a-FeSi (atomic ratio Fe:Si = 49:51, 2.253 g/cm3) by ML-r2SCAN+rVV10 (remark: a learned potential made the glass) -> formation energy per atom 0.15 eV atom⁻¹
InSn metallic glass (atomic ratio In:Sn = 85:15) by ML-r2SCAN+rVV10 (remark: a learned potential made the glass) -> formation energy per atom 0.01 eV atom⁻¹
a-HfTe (atomic ratio Hf:Te = 51:49) by ML-r²SCAN (remark: a learned potential made the glass) -> formation energy per atom -0.56 eV atom⁻¹
a-NiN (atomic ratio Ni:N = 86:14) by ML-r²SCAN (remark: a learned potential made the glass) -> formation energy per atom 0.16 eV atom⁻¹
amorphous Ta63La37 oxide by ML-r2SCAN+rVV10 (remark: a learned potential made the glass) -> formation energy per atom -3.35 eV atom⁻¹
amorphous Zr66Al26Si8 by ML-r²SCAN (remark: a learned potential made the glass) -> formation energy per atom -0.30 eV atom⁻¹
amorphous Ta77Al15Ga8 oxide by ML-r2SCAN+rVV10 (remark: a learned potential made the glass) -> formation energy per atom -2.98 eV atom⁻¹
a-Si–Al–La–O (16.5 at.% Si, 11.7 at.% Al, 8.4 at.% La and 63.3 at.% O) by ML-r2SCAN+rVV10 (remark: a learned potential made the glass) -> formation energy per atom -3.25 eV atom⁻¹
amorphous Al59Si20Ti14Hf7 oxide by ML-r2SCAN+rVV10 (remark: a learned potential made the glass) -> formation energy per atom -3.20 eV atom⁻¹
a-TiTe (atomic ratio Ti:Te = 41:59) by ML-r2SCAN+rVV10 (remark: a learned potential made the glass) -> formation energy per atom -0.49 eV atom⁻¹
a-Lu–Ti–Al–Sn–O (12.5 at.% Lu, 8.8 at.% Ti, 8.1 at.% Al, 7.4 at.% Sn and 63.2 at.% O) by ML-r2SCAN+rVV10 (remark: a learned potential made the glass) -> formation energy per atom -3.15 eV atom⁻¹
a-Zr–Sr–Ta–O (26.1 at.% Zr, 4.8 at.% Sr, 3.4 at.% Ta and 65.6 at.% O) by ML-r2SCAN+rVV10 (remark: a learned potential made the glass) -> formation energy per atom -3.58 eV atom⁻¹